Machine-learning estimates, not calculations

Calculations on LaSn$_3$(110) on a Hf(0001) substrate with ML-estimated r2SCAN+rVV10 yield a work of separation of 2.7 J m-2.
With ML-estimated r2SCAN+rVV10, we obtain for YbPd(111) on a Ba$_2$NF(0001) substrate (remark: this method failed a lab check: work of separation) a work of separation of 1.33 J m-2.
Calculations on I4/mcm AgAuF4(112) on R-3m RbHoO2(10-14) with ML-estimated r2SCAN+rVV10 yield a work of separation of 1.02 J m-2.
Calculations on LuPd(111) on a Xe(111) substrate with ML-estimated r2SCAN+rVV10 (remark: this method failed a lab check: work of separation) yield a work of separation of 0.24 J m-2.
With ML-estimated r2SCAN+rVV10, we obtain for P-62m TaN(11-20) on Fm-3m Co(110) a work of separation of 2.84 J m-2.
Calculations on Fm-3m YSe(100) on Cmmm Ta5B6(010) with ML-estimated r2SCAN+rVV10 yield a work of separation of 2.56 J m-2.
Calculations on Na(110) on a TaN-terminated TaN(10−11) (tungsten carbide structure) substrate with ML-estimated r2SCAN+rVV10 (remark: this method has passed no lab check, and failed one on pairs that react) yield a work of separation of 1.25 J m-2.
With ML-estimated r2SCAN+rVV10, we obtain for AlB2-type YSi$_2$(10-11) on a Ta$_4$N$_5$(100) substrate a work of separation of 1.88 J m-2.
With ML-estimated r2SCAN+rVV10, we obtain for P63mc MoN(10-10) on Pca21 ZrO2(100) (remark: this method failed a lab check: work of separation) a work of separation of 1.85 J m-2.
Calculations on Os(10-10) on a Mo$_3$Te$_4$(11-20) substrate with ML-estimated r2SCAN+rVV10 yield a work of separation of 1.84 J m-2.
Calculations on P63/m Nb3S4(10-10) on R-3c LaCuO3(10-14) with ML-estimated r2SCAN+rVV10 yield a work of separation of 2.26 J m-2.
With ML-estimated r2SCAN+rVV10, we obtain for Cmcm Nb2B3(010) on Pm-3m VIr3(110) a work of separation of 4.98 J m-2.